Estimated by a model fitted to DFT

Within surrogate HSE06, As substituting for N immediately neighbouring the Co interstitial in wurtzite AlN is found to have a binding energy, neutral complex from neutral partners of 0.48 eV.
Na on Ga's site next to S on O's site in β-Ga2O3 was studied in surrogate HSE06, where its charge-neutral pair binding energy equals 2.62 eV.
A single F interstitial with one Si atom in place of a host Ga atom as its nearest neighbour in ZB GaAs was studied in ML-estimated HSE06, where its binding energy at E_F = mid-gap equals 0.49 eV.
The Fe_i defect adjacent to the F-on-N substitution in orthorhombic Si2N2O was studied in estimated HSE06, where its stabilization energy of the pair in F_N(0) + Fe_i(+1) → F_N–Fe_i(+1) equals 0.86 eV.